Predictions of a model fitted to DFT for possibly hypothetical materials (not first-principles results):

Calculations on Ag$_{2}$Ga$_{2}$Te$_{3}$S (C2) with ML-DFT-r2SCAN yield an electronic permittivity by r2SCAN of 9.0.

Calculations on RaHoCdPSe$_{2}$ (Pnma) with ML-DFT-r2SCAN yield an electronic permittivity by r2SCAN of 7.25.

With ML-DFT-HSE06, we obtain for CdBi2Te4 (P-42m) an electronic permittivity of 15.2.

Calculations on CdBe$_{3}$Se$_{4}$ (P6$_{3}$mc) with ML-DFT-r2SCAN yield an electronic permittivity by r2SCAN of 5.87.

Calculations on Sr$_{4}$Ta$_{2}$O$_{9}$ (P$\bar{6}$2m) with ML-r²SCANh yield an electronic permittivity of 3.39.

Calculations on V3Fe8CuHg3O21 (P1) with ML-r²SCAN+U and HSE06 yield an electronic permittivity of 5.40.

With ML-r²SCAN and HSE06, we obtain for Gd$_{2}$NBr$_{3}$ (Pbcn) an electronic permittivity of 4.27.

With ML-DFT-r2SCAN, we obtain for Sr$_{2}$CaGa$_{2}$P$_{4}$ (P4/m) an electronic permittivity of 8.8.

With ML-r²SCAN and HSE06, we obtain for thallium hexafluoroantimonate (R$\bar{3}$m) an electronic permittivity of 2.31.

Calculations on samarium hydroxide sulfate (P2$_{1}$/c) with ML-DFT-r2SCAN yield an electronic permittivity of 3.02.

With ML-DFT-r2SCAN, we obtain for Sm7VO4Se8 (Pbam) an electronic permittivity by r2SCAN of 6.54.

Calculations on Ni$_{3}$WO$_{6}$ (R32) with ML-DFT-HSE06 yield an electronic permittivity of 4.91.

With ML-DFT-HSE06, we obtain for Sb2O3 (P21/c) an electronic permittivity of 4.46.

Calculations on Ni2ScAsO6 (R3) with ML-r²SCAN+U and HSE06 yield an electronic permittivity of 4.27.

Calculations on BaCuTi$_{2}$O$_{6}$ (Cmcm) with ML-r²SCANh yield an electronic permittivity of 4.48.

With ML-DFT-r2SCAN, we obtain for Hf3WN6 (Ibam) an electronic permittivity of 8.8.